Estimated by a model fitted to DFT

α-aluminium oxide, complex of a germanium-for-aluminum substitution and a tantalum-for-aluminum substitution / ML-predicted HSE06 / binding energy (positive if they attract) (Ge_Al(-1) + Ta_Al(-1) → Ge_Al–Ta_Al(-2)): 1.09 eV
HZO [#7], complex of a germanium-for-hafnium substitution and a tantalum-for-hafnium substitution, ordered alloy structure / ML-predicted HSE06 / binding energy (positive if they attract) (Ge_Hf(-2) + Ta_Hf(0) → Ge_Hf–Ta_Hf(-2)): 0.16 eV
cubic diamond (carbon), complex of a substitutional chlorine dopant and a substitutional tungsten dopant / surrogate HSE06 / binding energy (positive if they attract) (between neutral defects): 4.26 eV
monoclinic zirconium oxide [#14], complex of a silicon-for-zirconium substitution and the cobalt interstitial / ML-predicted HSE06 / binding energy (positive if they attract) (Si_Zr(0) + Co_i(+2) → Si_Zr–Co_i(+2)): 0.97 eV
romarchite (stannous oxide), complex of a lanthanum-for-tin substitution and a sodium-for-tin substitution / ML-estimated HSE06 / binding energy (positive if they attract) (La_Sn(+1) + Na_Sn(-1) → La_Sn–Na_Sn(0)): 0.33 eV
m-hafnium dioxide, complex of an arsenic-for-hafnium substitution and the nitrogen interstitial / ML-predicted HSE06 / binding energy (positive if they attract) (Fermi level at mid-gap): 1.36 eV
2H-aluminum nitride, complex of the chromium interstitial and the vanadium interstitial / ML-HSE06 / binding energy (positive if they attract) (Cr_i(+1) + vanadium_i(+2) → Cr_i–vanadium_i(+3)): -0.36 eV
beta-Si3N4 [P63/m], Ba on Si's site next to interstitial K / estimated HSE06 / binding energy (positive if they attract) (Ba_Si(-2) + K_i(+1) → Ba_Si–K_i(-1)): 1.8 eV
zircon (ZrSiO$_4$), complex of an aluminum-for-silicon substitution and an yttrium-for-silicon substitution / estimated HSE06 / binding energy (positive if they attract) (Al_Si(-1) + Y_Si(0) → Al_Si–Y_Si(-1)): 0.18 eV
monoclinic gallia, complex of a silver-for-gallium substitution and a titanium-for-gallium substitution / ML-predicted HSE06 / binding energy (positive if they attract) (Ag_Ga(+1) + Ti_Ga(+1) → Ag_Ga–Ti_Ga(+2)): -0.1 eV
IGZO [#10], complex of a cadmium-for-gallium substitution and an oxygen self-interstitial, ordered alloy structure / ML-estimated HSE06 / binding energy (positive if they attract) (Cd_Ga(-1) + O_i(0) → Cd_Ga–O_i(-1)): -0.02 eV
wurtzite beryllia [#186], complex of a barium-for-beryllium substitution and the cobalt interstitial / ML-HSE06 / binding energy (positive if they attract) (between neutral defects): 0.75 eV